Values estimated by a neural network for possibly hypothetical materials (not first-principles results).

ML-r²SCAN+rVV10 with HSE06 band edges predicts that a monoclinic CaTiSiO5(100)/rhombohedral Y6WO12(11-20) junction has a valence offset (film less substrate) of -1.34 eV.
ML-r²SCAN+rVV10 predicts that amorphous Hf33Zr33Ti18Y16 oxide (remark: a learned potential made the glass) has a formation energy of -3.67 eV/atom.
ML-r²SCAN+rVV10 with HSE06 band edges gives Ni(111) on top of WO3(001) (monoclinic tungsten trioxide type) an electron barrier of 0.23 eV.
ML-r²SCAN+rVV10 gives non-crystalline Ge27Te41Se32 (at.%) (remark: a learned potential made the glass) a formation energy of -0.05 eV/atom.